Properties predicted by machine learning:

| compound | theory | remark | estimated optical band gap (Tauc) [eV] |
|---|---|---|---|
| a-HfBaOx (Hf:Ba = 56:44) | ML-r²SCAN with HSE06's shift | a learned potential made the glass; this method failed a lab check | 5.24 |
| a-Nb-Si-Hf-O-N (cation ratio Nb:Si:Hf = 54:23:23, N/(N+O) = 0.39) | ML-r²SCAN with HSE06's shift | a learned potential made the glass; this method failed a lab check | 3.19 |
| a-NbTeOx (Nb:Te = 63:37) | ML-r²SCAN with HSE06's shift | a learned potential made the glass; this method failed a lab check | 3.76 |
| amorphous Al60Nb33P7 oxide | ML-r²SCAN with HSE06's shift | a learned potential made the glass; this method failed a lab check | 4.46 |
| amorphous Ta83Ge12Co5 oxide | ML-r²SCAN with HSE06's shift | a learned potential made the glass; this method failed a lab check | 4.68 |
| amorphous Zr51Ta49 oxide | ML-r²SCAN with HSE06's shift | a learned potential made the glass; this method failed a lab check | 4.79 |
| a-B–P–Te (4 at.% B, 2 at.% P and 94 at.% Te) | ML-r²SCAN with HSE06's shift | a learned potential made the glass; this method failed a lab check | 0.51 |
| a-BMgHfOx (B:Mg:Hf = 57:34:9) | ML-r²SCAN with HSE06's shift | a learned potential made the glass; this method failed a lab check | 6.52 |
| amorphous Al75W13Ti12 oxide | ML-r²SCAN with HSE06's shift | a learned potential made the glass; this method failed a lab check | 4.22 |
| a-BaBiOx (Ba:Bi = 73:27) | ML-r²SCAN with HSE06's shift | a learned potential made the glass; this method failed a lab check | 3.14 |
| amorphous silicon boron tantalum oxide (B/(Si+B+Ta) = 0.13, Ta/(Si+B+Ta) = 0.1) | ML-r²SCAN with HSE06's shift | a learned potential made the glass; this method failed a lab check | 5.94 |
| amorphous aluminum potassium phosphorus oxide (K/(Al+K+P) = 0.15, P/(Al+K+P) = 0.07) | ML-r²SCAN with HSE06's shift | a learned potential made the glass; this method failed a lab check | 5.59 |